Surrogate-model predictions

When ZnSb(100) [Pbca]/ZnS(110) [F-43m] is calculated with ML-predicted r²SCAN+rVV10, the ideal work of separation is 0.31 J m⁻².
When PdCu3(100) [Pm-3m]/ZrNi3(0001) [P6_3/mmc] is calculated with ML-predicted r²SCAN+rVV10, the ideal work of separation is 3.79 J m⁻².
When V6Si5(110) [Ibam]/RuAl(111) [Pm-3m] is calculated with ML-predicted r²SCAN+rVV10, the ideal work of separation is 5.65 J m⁻².
We ran ML-predicted r²SCAN+rVV10 on I4/m Nb5Se4(100) on P42/mnm Bi2MgO6(110) (remark: this method failed a lab check: work of separation) and found that its ideal work of separation is 2.01 J m⁻².
We ran ML-predicted r²SCAN+rVV10 on Cr3Si(100) [Pm-3n]/TiRu(110) [Pm-3m] and found that its ideal work of separation is 4.67 J m⁻².
We ran ML-predicted r²SCAN+rVV10 on TiAl(101) on a SrO-terminated SrTiO3(001) (cubic perovskite structure) substrate (remark: this method failed a lab check: a work of adhesion's change between two substrates) and found that its ideal work of separation is 0.98 J m⁻².
When Hf3Si2(110) [P4/mbm]/HfS3(001) [P2_1/m] is calculated with ML-predicted r²SCAN+rVV10 (remark: this method failed a lab check: work of separation), the ideal work of separation is 4.18 J m⁻².
When Co2FeGa(100) [Fm-3m]/BaNbO3(100) [Pm-3m] is calculated with ML-predicted r²SCAN+rVV10, the ideal work of separation is 3.28 J m⁻².